Surrogate-model predictions for known or invented materials (not calculations).

When SrSiAs<sub>2</sub> in I-42d is calculated with ML-HSE06+D3, the estimated band gap is 1.2 eV.

When CuTi<sub>2</sub>Se<sub>4</sub> in Fd-3m is calculated with ML-HSE06, the estimated band gap is 0.0 eV.

We ran ML-HSE06 on Pd15Ru16O45(TeO3) in C2 and found that its estimated band gap is 0.4 eV.

We ran ML-HSE06 on Si<sub>3</sub>S<sub>5</sub> in P-1 and found that its estimated band gap is 3.3 eV.